Surrogate-model predictions

Formula; Functional; Remark; W_sep [J/m^2]
tetragonal Nb₅Ge₃ (110)/hexagonal NbSi₂ (101̄1); ML-predicted r²SCAN+rVV10; -; 3.97
cubic ZrO₂ (111)/orthorhombic GeS (100); ML-predicted r²SCAN+rVV10; -; 0.41
P4/mmm TiAlN2(001) [rock salt (100)] on Pm-3m KMgF3(110); ML-predicted r²SCAN+rVV10; this method failed a lab check: work of separation; 1.08
Fm-3m Pt(100) on C2/m Nb2Se(100); ML-predicted r²SCAN+rVV10; -; 3.63
tetragonal MoSi₂ (101)/C15 MgCu₂ (111); ML-predicted r²SCAN+rVV10; -; 3.37
WC-type ZrTe (101̄1)/cubic ScAl₃ (111); ML-predicted r²SCAN+rVV10; -; 2.24
bcc W (110)/cubic BeS (110); ML-predicted r²SCAN+rVV10; this method failed a lab check: work of separation; 1.78
fcc Au (110)/fcc Ag (110); ML-predicted r²SCAN+rVV10; -; 2.89
SiC (110) [F4̄3m]/orthorhombic YAlO₃ (001); ML-predicted r²SCAN+rVV10; -; 3.56
cubic YMg (100)/cubic Fe₄N (111); ML-predicted r²SCAN+rVV10; -; 3.16
rhombohedral Ba₃Nb₂O₈ (011̄2)/orthorhombic Ge₂ON₂ (100); ML-predicted r²SCAN+rVV10; -; 2.07
hexagonal BaAg₅ (0001)/fcc Ag (110); ML-predicted r²SCAN+rVV10; -; 1.91
I-4 Cu2ZnGeTe4(001) on P4/nmm PrOI(001); ML-predicted r²SCAN+rVV10; -; 0.26
C40 NbGe₂ (101̄0)/rhombohedral BaGeF₆ (011̄2); ML-predicted r²SCAN+rVV10; this method failed a lab check: work of separation; 0.79
tetragonal Mo₃B₂ (100)/cubic LaMg₂ (100); ML-predicted r²SCAN+rVV10; -; 3.27
Pnma Cr3C(011) on I41/amd TiO2(112); ML-predicted r²SCAN+rVV10; this method failed a lab check: work of separation; 2.4
rhombohedral BaNiF₆ (112̄0)/rhombohedral RbLuSe₂ (0001); ML-predicted r²SCAN+rVV10; -; 0.74
α-Pt₂Si (112)/MoSi2-type OsAl₂ (001); ML-predicted r²SCAN+rVV10; this method failed a lab check: work of separation; 3.09
tetragonal Ir₃Si (110)/monoclinic Ni₃Sn₄ (201̄); ML-predicted r²SCAN+rVV10; -; 3.68
tetragonal Pd₄Se (110)/tetragonal Sn (100); ML-predicted r²SCAN+rVV10; -; 3.01
Pm-3m MgPd(111) on P63/mmc NbSe2(0001); ML-predicted r²SCAN+rVV10; -; 1.49
orthorhombic BaPd (010)/rhombohedral Th₃N₄ (0001); ML-predicted r²SCAN+rVV10; this method failed a lab check: work of separation; 0.73
tetragonal FePt (001)/tetragonal Ba₃TiS₅ (001); ML-predicted r²SCAN+rVV10; this method failed a lab check: work of separation; 1.06
fluorite-structured CoSi₂ (110)–Ca (001) interface; ML-predicted r²SCAN+rVV10; this method has passed no lab check, and failed one on pairs that react; 2.31